Machine-learning estimates, not calculations

monoclinic O2Zr, (Mo_Zr–In_Zr) defect complex
functional: ML-estimated HSE06
binding energy (positive if they attract) (between neutral defects): 2.98 eV

4H-SiC [P63mc], Sc on Si's site next to Zn on C's site
functional: estimated HSE06
binding energy (positive if they attract) (Sc_Si(0) + Zn_C(+1) → Sc_Si–Zn_C(+1)): 1.52 eV

c-Si, (Bi_Si–Al_Si) defect complex
functional: ML-HSE06
binding energy (positive if they attract) (Fermi level at the valence band's top): 0.67 eV

wurtzite GaN [P63mc], (Te_N–Nb_Ga) defect complex
functional: ML-estimated HSE06
binding energy (positive if they attract) (between neutral defects): 0.61 eV

ferroelectric orthorhombic HfO2, (Mg_Hf–Br_O) defect complex
functional: ML-HSE06
binding energy (positive if they attract) (Br_O(+1) + Mg_Hf(0) → Br_O–Mg_Hf(+1)): 1.86 eV

zinc-blende AlAs, (V_As–Fe_Al) defect complex
functional: surrogate HSE06
binding energy (positive if they attract) (between neutral defects): 1.64 eV

β-Ga2O3 [C2/m], (B_Ga–Ag_Ga) defect complex
functional: ML-HSE06
binding energy (positive if they attract) (Fermi level at the host's own trapped hole's level): 0.5 eV

zinc-blende SeZn [F-43m], (N_Se–Mn_Zn) defect complex
functional: ML-HSE06
binding energy (positive if they attract) (Mn_Zn(+1) + N_Se(-1) → Mn_Zn–N_Se(0)): 0.88 eV

hexagonal La2O3 [P-3m1], (Te_O–Ge_La) defect complex
functional: surrogate HSE06
binding energy (positive if they attract) (Fermi level at the conduction band's bottom): 1.16 eV

diamond-cubic Ge [Fd-3m], Se on Ge's site next to interstitial Cl
functional: surrogate HSE06
binding energy (positive if they attract) (Fermi level at the conduction band's bottom): 1.09 eV

quartz (O2Si) [P3221], (Lu_Si–C_Si) defect complex
functional: ML-HSE06
binding energy (positive if they attract) (C_Si(0) + Lu_Si(0) → C_Si–Lu_Si(0)): 1.45 eV

cubic GaP, (Ta_Ga–Mg_Ga) defect complex
functional: ML-predicted HSE06
binding energy (positive if they attract) (Mg_Ga(-1) + Ta_Ga(+2) → Mg_Ga–Ta_Ga(+1)): 0.69 eV